Rough figures, taken from calculations and perturbed at random.

For a system consisting of Al on Hf's site next to Sc on Hf's site in HfZrO4 (Pc, an ordered alloy) (remark: the host may rearrange around Al_Hf–Sc_Hf(0)), the approximate HSE06 hybrid DFT transition level above valence band (0/-2) is 1.83 eV.
System: the H_i–O_i center in α-Al2O3 (remark: the host may rearrange around H_i–O_i(+3)); functional: approximate PBE0; transition level above valence band (+3/+2): 0.4 eV.
Estimated transition level above valence band (0/-4) for Mg on Ti's site next to Mg on Ti's site in rutile TiO2 (P42/mnm) (remark: sensitive to the host's soft mode; the host may rearrange around Mg_Ti–Mg_Ti(0); Mg_Ti–Mg_Ti(-4) may not be converged) (approximate HSE06 hybrid DFT): about 0.48 eV.
For the transition level above valence band (+1/0) for the N_O–Ta_Hf center in polar orthorhombic HfO2 (#29), the approximate PBE0 value is about 2.06 eV.
